Predictions of a model fitted to DFT for materials that may not exist.

CdSe(000-1) contacted by VNi3 was studied in ML-r2SCAN with HSE06 band edges (remark: this method failed a lab check), where its electron Schottky barrier equals 0.2 eV. Within ML-r2SCAN with HSE06 band edges, 4H-SiC(0001) contacted by Zr2Co (remark: this method failed a lab check) is found to have an electron Schottky barrier of 1.1 eV. Hf5Si3 on Si(111), with segregated As was studied in ML-r2SCAN with HSE06 band edges (remark: this method failed a lab check), where its electron Schottky barrier equals 0.4 eV. Within ML-r2SCAN with HSE06 band edges, β-Ga2O3(001) contacted by PdGa5 (remark: this method failed a lab check) is found to have an electron Schottky barrier of 0.9 eV. SiGe(110) contacted by VNi3 was studied in ML-r2SCAN with HSE06 band edges (remark: this method failed a lab check), where its electron Schottky barrier equals 0.7 eV. Within ML-r2SCAN with HSE06 band edges, c-BN(001) contacted by Er5Si3 (remark: this method failed a lab check; 4f levels left out) is found to have an electron Schottky barrier of 3.3 eV. AlGaN2(10-10) contacted by Sc3Si5 was studied in ML-r2SCAN with HSE06 band edges (remark: this method failed a lab check), where its electron Schottky barrier equals 1.5 eV. GaSb(110) contacted by Rh2P was studied in ML-r2SCAN with HSE06 band edges (remark: this method failed a lab check), where its electron Schottky barrier equals 0.3 eV. GaP(001) contacted by WRh3 was studied in ML-r2SCAN with HSE06 band edges (remark: this method failed a lab check), where its electron Schottky barrier equals 1.2 eV. Within ML-r2SCAN with HSE06 band edges, CrSi on 3C-SiC(001) (remark: this method failed a lab check) is found to have an electron Schottky barrier of 0.4 eV. Within ML-r2SCAN with HSE06 band edges, Mo3Ga on AlN(000-1) (remark: this method failed a lab check) is found to have an electron Schottky barrier of 2.6 eV. PtGe2 on Si(110), with segregated Hf was studied in ML-r2SCAN with HSE06 band edges (remark: this method failed a lab check), where its electron Schottky barrier equals 0.5 eV. c-BN(001) contacted by Sc5Si3 was studied in ML-r2SCAN with HSE06 band edges (remark: this method failed a lab check), where its electron Schottky barrier equals 3.2 eV. c-BN(110) contacted by ZrRu was studied in ML-r2SCAN with HSE06 band edges (remark: this method failed a lab check), where its electron Schottky barrier equals 2.9 eV. Within ML-r2SCAN with HSE06 band edges, BeTe(110) contacted by HfCo (remark: this method failed a lab check) is found to have an electron Schottky barrier of 1.4 eV. InP(001) contacted by ScAg4 was studied in ML-r2SCAN with HSE06 band edges (remark: this method failed a lab check), where its electron Schottky barrier equals 0.1 eV.